Machine-learning estimates, not calculations

## c-In2O3, defect pair of carbon substituting for oxygen and an indium vacancy
ML-estimated HSE results
remark: shallow levels aren't counted
ε(3+/2+) − Ev: 2.21 eV

## wurtzite GaN, defect pair of barium substituting for gallium and scandium substituting for gallium
surrogate HSE results
remark: shallow levels aren't counted
acceptor ionization energy (0/-): 1.04 eV

## 4H-SiC, defect pair of beryllium substituting for carbon and the hydrogen interstitial
surrogate HSE results
remark: shallow levels aren't counted
acceptor ionization energy (0/-): 0.88 eV

## cubic Y2O3, defect pair of arsenic substituting for oxygen and manganese substituting for yttrium
estimated HSE results
remark: shallow levels aren't counted
ε(2-/3-) − Ev: 5.63 eV

## wurtzite AlN (P63mc), As on N's site next to Na on Al's site
estimated HSE results
remark: shallow levels aren't counted
ε(4+/3+) − Ev: 0.73 eV

## tungstenite (WS2) (P6_3/mmc), defect pair of carbon substituting for sulfur and lutetium substituting for tungsten
ML-predicted HSE results
remark: shallow levels aren't counted
ε(-/2-) − Ev: 1.29 eV

## Si-I, defect pair of the iron interstitial and the oxygen interstitial
ML-predicted HSE results
remark: shallow levels aren't counted
ε(+/0) − Ev: 0.75 eV

## rutile SnO2 (P42/mnm), Nb on Sn's site next to interstitial Sn
ML-HSE results
remark: shallow levels aren't counted
ε(5+/3+) − Ev: 1.53 eV

## wurtzite ZnO, defect pair of hafnium substituting for zinc and a zinc vacancy
surrogate HSE results
remark: shallow levels aren't counted
ε(+/0) − Ev: 0.4 eV

## β-Ga2O3 (C2/m), C on O's site next to Na on Ga's site
surrogate HSE results
remark: shallow levels aren't counted
ε(-/2-) − Ev: 3.82 eV

## α-BeO, defect pair of titanium substituting for beryllium and the chlorine interstitial
estimated HSE results
remark: shallow levels aren't counted
ε(-/3-) − Ev: 8.84 eV

## monoclinic ZrO2 (P21/c), Sc on Zr's site next to interstitial O
ML-HSE results
remark: shallow levels aren't counted
ε(-/3-) − Ev: 2.68 eV

## ordered Hf0.5Zr0.5O2 (Pc), defect pair of indium substituting for hafnium and the oxygen self-interstitial, modeled as an ordered alloy
ML-estimated HSE results
remark: shallow levels aren't counted
ε(-/3-) − Ev: 2.42 eV

## A-La2O3, defect pair of fluorine substituting for oxygen and the vanadium interstitial
surrogate HSE results
remark: shallow levels aren't counted
ε(3+/2+) − Ev: 3.13 eV

## rhombohedral LaAlO3 (R-3c), B on La's site next to Ge on La's site
ML-HSE results
remark: shallow levels aren't counted
ε(3+/2+) − Ev: 0.34 eV

## cubic diamond (C), defect pair of substitutional oxygen and the manganese interstitial
estimated HSE results
remark: shallow levels aren't counted
ε(+/0) − Ev: 2.94 eV

## monoclinic HfO2 (P21/c), W on Hf's site next to interstitial K
surrogate HSE results
remark: shallow levels aren't counted
ε(3+/2+) − Ev: 2.62 eV

## quartz (SiO2) (P3_221), defect pair of magnesium substituting for silicon and the oxygen self-interstitial
ML-predicted HSE results
remark: shallow levels aren't counted
ε(+/0) − Ev: 1.37 eV

## romarchite (SnO), defect pair of tungsten substituting for tin and yttrium substituting for tin
estimated HSE results
remark: shallow levels aren't counted
ε(3+/2+) − Ev: 0.24 eV

## alpha-Al2O3, defect pair of carbon substituting for oxygen and lithium substituting for aluminum
surrogate HSE results
remark: shallow levels aren't counted
ε(2-/3-) − Ev: 5.17 eV

## alpha-quartz GeO2 (P3_121), defect pair of phosphorus substituting for oxygen and the lithium interstitial
ML-predicted HSE results
remark: shallow levels aren't counted
ε(3+/2+) − Ev: 0.86 eV

## zinc-blende AlAs, defect pair of carbon substituting for arsenic and the iron interstitial
ML-HSE results
remark: shallow levels aren't counted
acceptor ionization energy (0/-): 1.55 eV

## α-CaF2, defect pair of copper substituting for calcium and the chromium interstitial
ML-predicted HSE results
remark: shallow levels aren't counted
ε(4+/3+) − Ev: 0.38 eV

## alpha-Ge, defect pair of substitutional carbon and the manganese interstitial
ML-HSE results
remark: shallow levels aren't counted
ε(2+/+) − Ev: 0.09 eV

## zinc-blende InP (F-43m), defect pair of gallium substituting for phosphorus and the chromium interstitial
surrogate HSE results
remark: shallow levels aren't counted
ε(2+/+) − Ev: 0.27 eV

## zinc-blende ZnS (F-43m), defect pair of rhenium substituting for zinc and the nitrogen interstitial
ML-HSE results
remark: shallow levels aren't counted
ε(2+/+) − Ev: 0.08 eV

## MgO (Fm-3m), defect pair of hafnium substituting for magnesium and the potassium interstitial
estimated HSE results
remark: shallow levels aren't counted
ε(+/0) − Ev: 6.33 eV

## 2H-MoS2 (P6_3/mmc), defect pair of arsenic substituting for sulfur and lutetium substituting for molybdenum
ML-HSE results
remark: shallow levels aren't counted
ε(+/0) − Ev: 0.1 eV

## cubic GaP, defect pair of tantalum substituting for gallium and the chlorine interstitial
ML-estimated HSE results
remark: shallow levels aren't counted
acceptor ionization energy (0/-): 1.57 eV

## InGaZnO4 (P2/m), defect pair of phosphorus substituting for zinc and strontium substituting for zinc, modeled as an ordered alloy
ML-HSE results
remark: shallow levels aren't counted
ε(3+/+) − Ev: 2.32 eV

## β-Si3N4 (P63/m), As on Si's site next to a vacancy of Si
surrogate HSE results
remark: shallow levels aren't counted
ε(-/2-) − Ev: 2.69 eV

## sphalerite ZnTe, defect pair of carbon substituting for zinc and tin substituting for zinc
ML-HSE results
remark: shallow levels aren't counted
ε(4+/2+) − Ev: 0.18 eV